{"formula": "monoclinic RaCuTe2O6", "sg": "C2/c", "xc": "ML-DFT (r2SCAN)", "hole DOS mass m_dh [m0]": 13.0}
{"formula": "monoclinic Mg2Ca5Ba2Se9", "sg": "C2/m", "xc": "ML-r2SCAN+rVV10", "hole DOS mass m_dh [m0]": 1.08}
{"formula": "rhombohedral Sn3CrGeS8", "sg": "R-3", "xc": "ML-r2SCAN+rVV10", "hole DOS mass m_dh [m0]": 3.32}
{"formula": "monoclinic CeBa3Li2O6", "sg": "C2/m", "xc": "ML-DFT (r2SCAN)", "hole DOS mass m_dh [m0]": 5.0}